According to ML-r²SCAN+rVV10 with HSE06 band edges, the Rh(110)/monolayer GaSe junction (remark: this method failed a lab check) has an n-SBH of 1.02 eV.
According to ML-r²SCAN+rVV10 with HSE06 band edges, monolayer Bi2Te3 on NiAl(110) (remark: this method failed a lab check) has an n-SBH of -0.73 eV.
At the ML-r²SCAN+rVV10 with HSE06 band edges level, the NbS₂/monolayer HfSe₂ junction (remark: this method failed a lab check) shows an n-SBH of 1.19 eV.
According to ML-r²SCAN+rVV10 with HSE06 band edges, monolayer BiOCl on MoSi2(110) (remark: this method failed a lab check) has an n-SBH of -0.45 eV.
At the ML-r²SCAN+rVV10 with HSE06 band edges level, the NiSi₂(110)/monolayer GeSe junction (remark: this method failed a lab check) shows an n-SBH of 1.09 eV.
At the ML-r²SCAN+rVV10 with HSE06 band edges level, the CoSi₂(111)/monolayer PtSe₂ junction (remark: this method failed a lab check) shows an n-SBH of 0.89 eV.
According to ML-r²SCAN+rVV10 with HSE06 band edges, monolayer GaTe on Nb2CS2 (remark: this method failed a lab check) has an n-SBH of 1.74 eV.
At the ML-r²SCAN+rVV10 with HSE06 band edges level, the TiSe₂/monolayer MoSe₂ junction (remark: this method failed a lab check) shows an n-SBH of 1.54 eV.
According to ML-r²SCAN+rVV10 with HSE06 band edges, the Cu(111)/monolayer BiOCl junction (remark: this method failed a lab check) has an n-SBH of -0.25 eV.
At the ML-r²SCAN+rVV10 with HSE06 band edges level, the graphite/monolayer PdS₂ junction (remark: this method failed a lab check) shows an n-SBH of 0.65 eV.
At the ML-r²SCAN+rVV10 with HSE06 band edges level, monolayer BiOI on Td-WTe2 (remark: this method failed a lab check) shows an n-SBH of -0.10 eV.
According to ML-r²SCAN+rVV10 with HSE06 band edges, the ZrTe₂/monolayer SnS junction (remark: this method failed a lab check) has an n-SBH of 1.76 eV.
At the ML-r²SCAN+rVV10 with HSE06 band edges level, the CuZn(110)/monolayer PtSe₂ junction (remark: this method failed a lab check) shows an n-SBH of 0.89 eV.
At the ML-r²SCAN+rVV10 with HSE06 band edges level, the Ag(111)/monolayer InSe junction (remark: this method failed a lab check) shows an n-SBH of 0.14 eV.
At the ML-r²SCAN+rVV10 with HSE06 band edges level, the Ru(0001)/monolayer BiOCl junction (remark: this method failed a lab check) shows an n-SBH of -0.30 eV.
At the ML-r²SCAN+rVV10 with HSE06 band edges level, the TiC(100)/monolayer GaTe junction (remark: this method failed a lab check) shows an n-SBH of 0.91 eV.